Properties predicted by machine learning for possibly hypothetical materials.

crystal & space group & functional & ε″(633 nm) \\
\hline
CrPd$_4$Au & Pmmm & ML-r2SCAN & 21.3 \\